Surrogate-model predictions

## BN (space group F-43m), Ge on B's site next to Zn on B's site
estimated HSE06 results
pair binding energy (energy cost of separating the pair) for (Ge_B-Zn_B)^0 from Ge_B^+1 + Zn_B^-1: 0.58 eV

## HfO2 (space group Pca21), Te dopant on an O site adjacent to an In dopant on a Hf site
ML-estimated HSE06 results
pair binding energy (energy cost of separating the pair) for (In_Hf-Te_O)^-1 from In_Hf^-1 + Te_O^0: 0.53 eV

## rutile GeO2, K interstitial defect adjacent to a Be dopant on a Ge site
estimated HSE06 results
pair binding energy (energy cost of separating the pair) for (Be_Ge-K_i)^0 from Be_Ge^-1 + K_i^+1: 1.18 eV

## C-type Y2O3, Be dopant on an Y site adjacent to an Al dopant on an Y site
ML-estimated HSE06 results
pair binding energy (energy cost of separating the pair) for neutral defects: 0.64 eV